None of the values below was calculated or measured; each is a machine-learned estimate of what the named method would yield. Some random noise has been added.

Property: pair binding energy; system: a single Nb atom replacing Ge as a nearest neighbour of a single Na interstitial in germanium (remark: all defects neutral); ML-predicted HSE06 value: 0.3 eV.
In ML-predicted r2SCAN, the work of adhesion (energy per area to part the interface into relaxed surfaces, leaving the impurity where the energy is lower) associated with ZrO2-ended BaZrO3(001) (cubic perovskite structure) covered first with Si impurities at 6.6e14 cm⁻² and then with Os(0001) (remark: not checked against measurements) is about 0.99 J/m2.
For one O atom in an interstitial position in the interfacial region of Cr/SiGe(001) (remark: an idealized interface), the best-site segregation energy at the ML-predicted r2SCAN level of theory is about -0.7 eV.
What does ML-predicted HSE06 give for the association energy (energy released on pairing, with all species neutral) of the nearest-neighbour configuration of substitutional Sc on the Al site and the H-on-O substitution in Al2O3 (R-3c)? about 0.0 eV.
ML-predicted r2SCAN predicts the segregation energy per dopant atom for an interstitial Cr atom at an interface site in the Pb/Si(111) stack (remark: an idealized interface) to be about -0.9 eV.
The ML-predicted r2SCAN segregation energy per dopant atom for one Al atom in place of a host Si atom at an interface site in the Li (bcc)/Si(001) stack (remark: an idealized interface) is -1.74 eV.
ML-predicted HSE06 binding energy (cost of moving the two defects far apart, all species neutral) for the first-neighbour pair formed by an interstitial Au atom and Sb substituting for Sc in Sc2O3: 4.1 eV.
Checked the ML-predicted HSE06 pairing energy (isolated neutral defects minus neutral pair, positive if bound) for a vacant Zr site next to an extra N atom between lattice sites in ZrSiO4 (I41/amd) and got 5.8 eV.
Turning to an extra Mo atom between lattice sites where MoN meets Si(001) (remark: an idealized interface), the ML-predicted r2SCAN segregation energy amounts to about -1.21 eV.
